Within ML-r²SCAN+rVV10 with HSE06 band edges, Fm-3m NdTe(100) on Pca21 ZrO2(100) (remark: this method failed a lab check; 4f levels left out) is found to have an electron injection barrier of 0.7 eV.
Within ML-r²SCAN+rVV10 with HSE06 band edges, TiIr₃(100) [Pm3̄m] on a La₂O₃(0001) [P3̄m1] substrate (remark: this method failed a lab check) is found to have an electron injection barrier of 1.9 eV.